ML-r2SCAN and r2SCAN+rVV10 gives Al4 As2 Pb3 Pt3 Se15 (space group C2/m) a static permittivity of 23.1.
ML-r2SCAN+U and HSE06 predicts that NiSeO4·Li2O (space group C2/c) has a static permittivity of 7.3.
ML-r²SCAN predicts that Ba2 O6 Ta1 Y1 (space group P21/c) has a static permittivity of 34.8.
ML-r²SCAN gives Al1 Cs2 F6 Na1 (space group R-3m) a static permittivity of 6.29.
ML-r²SCAN gives F3 K2 O3 S1 Y1 (space group P1) a static permittivity of 7.4.
ML-r2SCAN+U and HSE06 predicts that Ga1 O5 Sr1 U1 (space group C2/c) has a static permittivity of 15.3.
ML-r2SCANh predicts that P2 Sr1 Th1 (space group R-3m) has a static permittivity of 27.0.
ML-r²SCAN predicts that ordered Sn0.5Si0.5P (space group P2/m) has a static permittivity of 9.8.